Output of a DFT surrogate for real and hypothetical materials:

[ML-r2SCAN+rVV10] Pm2RuI6Cl3 [Pmmn]: incompressibility = 15.2 GPa
[ML-DFT-r2SCAN] Hf6YGe [Amm2]: E_f = -0.17 eV per atom
[ML-DFT-r2SCAN] amorphous La64Al20Si16 oxide (remark: a learned potential made the glass): formation energy E_f = -3.47 eV per atom
[ML-DFT-r2SCAN] LaGa3(BO3)4 [R32], neutral O vacancy, O-rich: formation energy E_f = 5.90 eV
[ML-DFT-r2SCAN] MgZn3S4 [P-43m]: static dielectric constant = 8.0
[ML-r2SCAN+U] SrCr3Ti4O12 [Im-3]: estimated energy band gap = 0.81 eV
[ML-r2SCAN+rVV10 with HSE06 band edges] monolayer MoSi2N4 on Al(111) (remark: this method failed a lab check): E_c − E_F at the interface = 0.24 eV
[ML-r2SCAN+rVV10 with HSE06 band edges] Cu(001) on ZrO2(100) (polar orthorhombic hafnia structure): E_c − E_F at the interface = 1.33 eV
[ML-DFT-r2SCAN] Fe3PdO [Pm-3m]: shear modulus G = 50 GPa
[ML-r2SCAN+rVV10] Ge0.18Sb0.17Se0.65 glass (remark: a learned potential made the glass): ΔE_f = -0.19 eV per atom
[ML-r2SCAN+rVV10 with HSE06 band edges] Cd3ZnTe4 [I-42m], indium-on-zinc substitution (InZn), in the growth that favours it most (remark: further charges may be stable): ΔH_f (E_F = E_VBM + E_g/2) = 0.01 eV
[ML-DFT-HSE06] Sb0.3Te0.22Se0.28S0.2 glass (remark: a learned potential made the glass): estimated band gap (tail states excluded) = 1.55 eV